Surrogate-model predictions

Within estimated r2SCAN+rVV10, cubic ScPdSb(110) on a rhombohedral RbLaS2(10-14) substrate is found to have a work of separation of 0.85 J/m².
cubic BaO(100) on a tetragonal CaHI(001) substrate was studied in estimated r2SCAN+rVV10, where its work of separation equals 0.26 J/m².
Within estimated r2SCAN+rVV10, F-43m CdS(111)A on R-3c Ga2O3(0001) is found to have a work of separation of 0.56 J/m².
the Fe(110)/BaO(110) (rock salt type) interface was studied in estimated r2SCAN+rVV10 (remark: this method failed a lab check: a work of adhesion's change between two substrates), where its work of separation equals 1.27 J/m².
cubic RbI(100) on a monoclinic HfZrO4(001) [ferroelectric hafnia (100)] substrate was studied in estimated r2SCAN+rVV10, where its work of separation equals 0.46 J/m².
Within estimated r2SCAN+rVV10, Fm-3m AgBr(100) on I4/mmm Ca4As2O(001) is found to have a work of separation of 1.04 J/m².
Fm-3m TbAs(100) on Im-3m W(100) was studied in estimated r2SCAN+rVV10, where its work of separation equals 2.77 J/m².
Within estimated r2SCAN+rVV10, hcp Os(0001) on a tetragonal Mo5Si3(101) substrate is found to have a work of separation of 5.44 J/m².
Pm-3m RuAl(111) on Pnnm Zr2Se(110) was studied in estimated r2SCAN+rVV10, where its work of separation equals 4.55 J/m².
trigonal CaMg2As2(0001) on a cubic LaAlO3(110) substrate was studied in estimated r2SCAN+rVV10, where its work of separation equals 1.07 J/m².
Fd-3m HfMo2(111) on Fm-3m ZrB12(111) was studied in estimated r2SCAN+rVV10, where its work of separation equals 7.84 J/m².
Within estimated r2SCAN+rVV10, Pnma Mg2SiO4(100) on Imma Zn2SnO4(001) [spinel (100)] is found to have a work of separation of 1.88 J/m².
Within estimated r2SCAN+rVV10, tetragonal Ta2Ni(101) on an orthorhombic SiS2(110) substrate (remark: this method failed a lab check: work of separation) is found to have a work of separation of 2.04 J/m².
tetragonal AgIn5Se8(001) on a rock-salt MgO(100) substrate was studied in estimated r2SCAN+rVV10, where its work of separation equals 0.48 J/m².
Within estimated r2SCAN+rVV10, the Ca(111)/ZrO2(001) (tetragonal zirconia structure) interface (remark: this method failed a lab check: a work of adhesion's change between two substrates) is found to have a work of separation of 1.55 J/m².
Within estimated r2SCAN+rVV10, F-43m SiC(110) on R-3c NdAlO3(10-14) is found to have a work of separation of 3.11 J/m².
Within estimated r2SCAN+rVV10, Cmcm HfGe2(001) on Fd-3m PrPt2(110) is found to have a work of separation of 2.96 J/m².
Within estimated r2SCAN+rVV10, trigonal MgO2H2(0001) on a cubic KMgF3(100) substrate is found to have a work of separation of 0.37 J/m².
Within estimated r2SCAN+rVV10, Sr(001) on La2SiO5(−101) (X1 oxyorthosilicate structure) (remark: this method failed a lab check: a work of adhesion's change between two substrates) is found to have a work of separation of 0.67 J/m².
Within estimated r2SCAN+rVV10, Pnma IrSi(010) on R-3m As(0001) is found to have a work of separation of 1.64 J/m².
Within estimated r2SCAN+rVV10, I4/mmm VNi3(001) on Fm-3m HgF2(111) (remark: this method failed a lab check: work of separation) is found to have a work of separation of 3.26 J/m².
Within estimated r2SCAN+rVV10, trigonal MgCl2(0001) on a tetragonal MgH2(100) substrate is found to have a work of separation of 0.13 J/m².
Within estimated r2SCAN+rVV10, the Be(0001)/Ti-terminated Ti2AlC(0001) (211 MAX type) interface (remark: this method has passed no lab check, and failed one on pairs that react) is found to have a work of separation of 4.43 J/m².
TiSi2(010) [Cmcm] on a tetragonal AlInP2(001) [zincblende (100)] substrate was studied in estimated r2SCAN+rVV10 (remark: this method failed a lab check: work of separation), where its work of separation equals 1.85 J/m².